# ML estimates for possibly hypothetical materials (not first-principles results)

Task: estimate the ML-r²SCAN+rVV10 result for As17Hf19Se30Ta34 glass (remark: a learned potential made the glass).
Answer: density 10.75 g/cm³

Task: estimate the ML-DFT (r2SCAN) result for LaPd3PtB (P6/mmm).
Answer: plasma frequency 3.65 eV

Task: estimate the ML-DFT (r2SCAN) result for Ti4V15Cr5Fe2Os6 (P-31m).
Answer: bulk modulus 206 GPa

Task: estimate the ML-DFT (r2SCAN) result for MgWRh2 (P4/mmm).
Answer: plasma frequency 6.42 eV

Task: estimate the ML-r²SCAN, quasi-harmonic to first order result for Ca2Ge7 (R-3m).
Answer: mean linear thermal expansion at 300 K by r2SCAN 13.3 10⁻⁶/K

Q: What does an ML model of the study of adsorption in HSE06+D4 (starting from r²SCAN's structures) give for the (22-1) surface plane of Zr23O4N28 (C2/m)?
A: The adsorption energy of H2O by HSE06+D4 is -1.13 eV.

Q: What does ML-DFT (r2SCAN) give for Si0.54Zn0.24Al0.22O1.65 glass (remark: a learned potential made the glass)?
A: The static dielectric constant is 6.18.

Task: estimate the ML-r²SCAN+rVV10 result for Al0.88Hf0.09Ta0.03O1.575 glass (remark: a learned potential made the glass).
Answer: density 4.18 g/cm³

Q: What does ML-r²SCAN with HSE06 band edges give for NiSb2 on GaAs(110) (remark: this method failed a lab check)?
A: The electron barrier is 0.77 eV.

Q: What does an ML model of the study of a defect (r²SCAN+rVV10, against HSE06's band edges) give for a hydrogen interstitial in Cu2ZnGeTe3S (Cm) (remark: further charges may be stable)?
A: The defect's formation energy in mid-gap, under the growth that favours it is 1.68 eV.

Q: What does ML-DFT (r2SCAN) give for platinum containing dissolved arsenic at 900 kelvin?
A: The free energy of segregation to grain boundaries is -0.65 eV.

Task: estimate the ML-DFT (r2SCAN) result for the (11-20) surface plane of Nb9Bi2C4N4 (R3m).
Answer: work function 3.78 eV

Task: estimate the ML-DFT (r2SCAN) result for a dilute Se solute in Ag (P6_3/mmc).
Answer: heat of solution from its element 0.10 eV

Task: estimate the ML model of the study of adsorption in HSE06+D4 (starting from r²SCAN+rVV10's structures) result for the (211) surface plane of SmNi4Bi2 (P4_2/mnm).
Answer: adsorption energy of CO by HSE06+D4 -2.26 eV

Task: estimate the ML-r²SCAN+rVV10 with HSE06 band edges result for hexagonal Si3N4(10-10) on top of Ca2ZnN2(001).
Answer: valence offset (film less substrate) -1.48 eV

Q: What does ML-DFT (r2SCAN) give for Cu2CdGeSe3Pd (Cm)?
A: The electron effective mass is 0.158 electron masses.